At the ML-r2SCAN level, trigonal ScIn₃Se₆ (P3̄1m, no. 162) (absolute temperature 300 K) shows a κL (isotopically pure) of 2.0 W m-1 K-1.

At the ML-r2SCAN level, cubic BaSr₃O₄ (P4̄3m, no. 215) (absolute temperature 300 K) shows a κL (isotopically pure) of 9 W m-1 K-1.

According to ML-r2SCAN+rVV10, monoclinic Sr₁₁Sn₂Ge₂As₁₂ (P2₁/c, no. 14) (absolute temperature 300 K) has a κL (isotopically pure) of 1.2 W m-1 K-1.

At the ML-r2SCAN level, tetragonal BaNa₄O₄ (I4/mcm, no. 140) shows an isotopically pure average lattice thermal conductivity at room temperature (r2SCAN, BTE) of 2.3 W m-1 K-1.

At the ML-r2SCAN+rVV10 level, monoclinic Bi₂Cr₅O₁₈ (C2, no. 5) (absolute temperature 300 K) shows a κL (isotopically pure) of 0.8 W m-1 K-1.

At the ML-r2SCAN level, monoclinic FeRuTe₄ (P2/m, no. 10) (temperature: 300) shows an isotopically pure average lattice thermal conductivity at room temperature (r2SCAN, BTE) of 22 W m-1 K-1.

According to ML-r2SCAN+U, Ca3ZnCoO6 (R-3c) (at 300 K) has a κL (isotopically pure) of 4 W m-1 K-1.

According to ML-r2SCAN+rVV10, SbAsTe2S (P3m1) has an isotopically pure average lattice thermal conductivity at room temperature (r2SCAN, BTE) of 1.4 W m-1 K-1.

At the ML-r2SCAN level, Pr2Al2CuO7 (Cc) (at 300 K) shows a κL (isotopically pure) of 2.5 W m-1 K-1.

At the ML-r2SCAN level, triclinic HgAs₂S₄ (P1, no. 1) (absolute temperature 300 K) shows a κL (isotopically pure) of 0.6 W m-1 K-1.

According to ML-r2SCAN, triclinic Zr₇SiO₁₆ (P1, no. 1) (absolute temperature 300 K) has a κL (isotopically pure) of 3 W m-1 K-1.

At the ML-r2SCAN+rVV10 level, tetragonal CuIn₅Se₈ (P4̄2m, no. 111) shows an isotopically pure average lattice thermal conductivity at room temperature (r2SCAN, BTE) of 4 W m-1 K-1.

At the ML-r2SCAN+rVV10 level, orthorhombic manganese germanium nitride shows an isotopically pure average lattice thermal conductivity at room temperature (r2SCAN, BTE) of 49 W m-1 K-1.

At the ML-r2SCAN level, orthorhombic Ca₃Si₂P₄ (Amm2, no. 38) (temperature: 300) shows an isotopically pure average lattice thermal conductivity at room temperature (r2SCAN, BTE) of 5 W m-1 K-1.

At the ML-r2SCAN level, triclinic LAMOX (P1̄, no. 2) (absolute temperature 300 K) shows a κL (isotopically pure) of 1.3 W m-1 K-1.

According to ML-r2SCAN, rhombohedral Ba₃AgAs₆IrSe₁₆ (R3̄, no. 148) has an isotopically pure average lattice thermal conductivity at room temperature (r2SCAN, BTE) of 0.4 W m-1 K-1.

At the ML-r2SCAN+rVV10 level, Fr2KScF6 (R-3c) shows an isotopically pure average lattice thermal conductivity at room temperature (r2SCAN, BTE) of 0.9 W m-1 K-1.

According to ML-r2SCAN, orthorhombic NaRbSe (Pnma, no. 62) (absolute temperature 300 K) has a κL (isotopically pure) of 1.3 W m-1 K-1.

According to ML-r2SCAN, tetragonal Sm₇GdAl₈Te₈O₄₈ (I4̄, no. 82) (temperature: 300) has an isotopically pure average lattice thermal conductivity at room temperature (r2SCAN, BTE) of 7 W m-1 K-1.

At the ML-r2SCAN level, tetragonal Li₇O₂Cl₃ (P4₁2₁2, no. 92) shows an isotopically pure average lattice thermal conductivity at room temperature (r2SCAN, BTE) of 2.0 W m-1 K-1.

According to ML-r2SCAN, CaGaSbO5 (C2/c) has an isotopically pure average lattice thermal conductivity at room temperature (r2SCAN, BTE) of 4 W m-1 K-1.

At the ML-r2SCAN+rVV10 level, rhombohedral MgGa₂Te₄ (R3̄m, no. 166) (absolute temperature 300 K) shows a κL (isotopically pure) of 5 W m-1 K-1.

According to ML-r2SCAN+rVV10, trigonal La₂Y₂AlN₅ (P3̄m1, no. 164) has an isotopically pure average lattice thermal conductivity at room temperature (r2SCAN, BTE) of 6 W m-1 K-1.

At the ML-r2SCAN level, monoclinic Ra₂(BO₃)Br (Cm, no. 8) (absolute temperature 300 K) shows a κL (isotopically pure) of 1.1 W m-1 K-1.

According to ML-r2SCAN, CaZnTeS (R3m) has an isotopically pure average lattice thermal conductivity at room temperature (r2SCAN, BTE) of 4 W m-1 K-1.

At the ML-r2SCAN level, tetragonal HfZr₂Au₄Sb₄ (I4̄2m, no. 121) (absolute temperature 300 K) shows a κL (isotopically pure) of 4 W m-1 K-1.

At the ML-r2SCAN+rVV10 level, tetragonal AgAlGeTe₄ (I4̄, no. 82) (absolute temperature 300 K) shows a κL (isotopically pure) of 2.4 W m-1 K-1.

According to ML-r2SCAN, CsBa2ReO6 (Fm-3m) (at 300 K) has a κL (isotopically pure) of 1.7 W m-1 K-1.

According to ML-r2SCAN, rhombohedral NdPaO₄ (R3̄m, no. 166) (absolute temperature 300 K) has a κL (isotopically pure) of 10 W m-1 K-1.

At the ML-r2SCAN+U level, monoclinic Ce₂Sc₆CrSi₄O₂₃ (P2₁/m, no. 11) (absolute temperature 300 K) shows a κL (isotopically pure) of 3.0 W m-1 K-1.

At the ML-r2SCAN+rVV10 level, BiAlTe3 (C2/m) (at 300 K) shows a κL (isotopically pure) of 1.5 W m-1 K-1.

At the ML-r2SCAN+rVV10 level, tetragonal Be₂PoZnTe₄ (I4̄2m, no. 121) (temperature: 300) shows an isotopically pure average lattice thermal conductivity at room temperature (r2SCAN, BTE) of 9 W m-1 K-1.